Machine-learning estimates, not calculations

cubic LaRu2(100) with a tetragonal TaMoN(001) overlayer by estimated r2SCAN+rVV10 => work per unit area to separate the interface into two free surfaces 2.11 J/m²
trigonal magnesium iodide (01-11) with an oP10-CrB4(100) overlayer by estimated r2SCAN+rVV10 (remark: this method failed a lab check: work of separation) => work per unit area to separate the interface into two free surfaces 1.62 J/m²